compound; method; remark; work of interfacial separation [J/m2]
film of hexagonal Ta3AlC2(0001) on cubic Laves phase YPt2(110); ML-r2SCAN+rVV10; this method failed a lab check; 4.29
film of hexagonal Co(0001) on orthorhombic YAlO3(001); ML-r2SCAN+rVV10; this method failed a lab check; 1.58